Estimates for ideal, clean interfaces

With surrogate r2SCAN+rVV10, we obtain for the cubic LaMg(100)/tetragonal V3B2(110) interface a work of separation of 3.09 J/m².
Calculations on the cubic Cu3Au(111)/monoclinic ZrSe3(001) interface with surrogate r2SCAN+rVV10 (remark: this method failed a lab check: work of separation) yield a work of separation of 1.1 J/m².
Calculations on the cubic TmAu(110)/monoclinic NbSe3(001) interface with surrogate r2SCAN+rVV10 yield a work of separation of 2.14 J/m².
Calculations on Ccce AuSn4(010) on Im-3m Nb(100) with surrogate r2SCAN+rVV10 yield a work of separation of 3.11 J/m².
With surrogate r2SCAN+rVV10, we obtain for Al(001) on top of Hf-ended orthorhombic perovskite-structured SrHfO3(101) (remark: this method failed a lab check: a work of adhesion's change between two substrates) a work of separation of 1.48 J/m².
Calculations on the CaF2-type NiSi2(111)/tetragonal MoSi2(001) interface with surrogate r2SCAN+rVV10 yield a work of separation of 2.46 J/m².
Calculations on the tetragonal Nb5Ge3(211)/β-Co(110) interface with surrogate r2SCAN+rVV10 yield a work of separation of 4.06 J/m².
Calculations on Fd-3m LaRh2(110) on Pnma YAlO3(001) with surrogate r2SCAN+rVV10 (remark: this method failed a lab check: work of separation) yield a work of separation of 1.66 J/m².